Estimates for ideal, clean interfaces

## Fd-3m LaNi2(110) on Ama2 Sr2SnS4(100)
ML-estimated r2SCAN+rVV10 results
remark: this method failed a lab check: work of separation
work of separation (WoS): 2.06 J m-2

## film of HgIn (01-12) (R-3m) on NbO (100) (Pm-3m)
ML-estimated r2SCAN+rVV10 results
work of separation (WoS): 2.31 J m-2